{"compound": "Ru(0001) on BaO(001) (rock salt structure)", "method": "ML-r2SCAN+rVV10 with HSE06 band edges", "Schottky barrier Φn [eV]": 1.5}
{"compound": "V(110) on SiC(10−10) (4H structure)", "method": "ML-r2SCAN+rVV10 with HSE06 band edges", "Schottky barrier Φn [eV]": 1.4}
{"compound": "CuPd(110) bonded to Li2SiO3(100)", "method": "ML-r2SCAN+rVV10 with HSE06 band edges", "Schottky barrier Φn [eV]": 3.7}
{"compound": "Y(0001) bonded to ZrO2-terminated BaZrO3(001)", "method": "ML-r2SCAN+rVV10 with HSE06 band edges", "Schottky barrier Φn [eV]": 0.3}
{"compound": "W(110) bonded to Sr-terminated SrSnO3(010)", "method": "ML-r2SCAN+rVV10 with HSE06 band edges", "Schottky barrier Φn [eV]": -0.2}
{"compound": "Bi(0001) bonded to La2SiO5(−101)", "method": "ML-r2SCAN+rVV10 with HSE06 band edges", "Schottky barrier Φn [eV]": 3.3}
{"compound": "Ni(111) on KTaO3(110) (cubic perovskite structure)", "method": "ML-r2SCAN+rVV10 with HSE06 band edges", "Schottky barrier Φn [eV]": -0.2}
{"compound": "Au(111) bonded to Ta2O5(100)", "method": "ML-r2SCAN+rVV10 with HSE06 band edges", "Schottky barrier Φn [eV]": 0.9}
{"compound": "W(110) bonded to KMgF3(110)", "method": "ML-r2SCAN+rVV10 with HSE06 band edges", "Schottky barrier Φn [eV]": 3.2}
{"compound": "Os(0001) on BaO(110) (rock salt structure)", "method": "ML-r2SCAN+rVV10 with HSE06 band edges", "Schottky barrier Φn [eV]": 0.9}
{"compound": "Ti(0001) on NaTaO3(120) (orthorhombic perovskite structure)", "method": "ML-r2SCAN+rVV10 with HSE06 band edges", "Schottky barrier Φn [eV]": -0.1}
{"compound": "Pt(001) bonded to SnO2(110)", "method": "ML-r2SCAN+rVV10 with HSE06 band edges", "Schottky barrier Φn [eV]": 0.2}
{"compound": "Tl(0001) bonded to CaTiO3(100)", "method": "ML-r2SCAN+rVV10 with HSE06 band edges", "Schottky barrier Φn [eV]": 0.2}
{"compound": "Tl(0001) bonded to ZnF2(110)", "method": "ML-r2SCAN+rVV10 with HSE06 band edges", "Schottky barrier Φn [eV]": 0.6}
{"compound": "Pt(001) bonded to rutile-type GeO2(110)", "method": "ML-r2SCAN+rVV10 with HSE06 band edges", "Schottky barrier Φn [eV]": 1.0}
{"compound": "Cd(0001) bonded to ZnWO4(010)", "method": "ML-r2SCAN+rVV10 with HSE06 band edges", "Schottky barrier Φn [eV]": 0.4}